Estimates, from a fitted model

For each compound: ML-estimated volume per atom [Å³]; ML-estimated polycrystalline bulk modulus [GPa]; ML-estimated modulus of rigidity [GPa]
BiSeI₀.₀₃Br₀.₉₇: 29.2, 25, 11.3
BaTiGe: 26.8, 38, 24.8
Sc6OsP2: 19.19, 100, 55
Al2.99Ho0.01In5Cl12: 30.2, 11, 5.1
V₂Zn₂H₈Sn₂S₂O₇: 12.47, 40, 19.2
VBa₀.₀₅Pb₀.₉₅SeO₅F: 14.18, 49, 23.9
GdFe₄Cu₁₂: 13.02, 130, 51
Sr₄Ce₂Cl₆O₅: 20.8, 48, 24.8